{"compound": "film of Pt3Si (10-1) on NaCl (100)", "method": "ML-r2SCAN+rVV10", "remark": "this method failed a lab check", "work of separation [J/m²]": 0.4}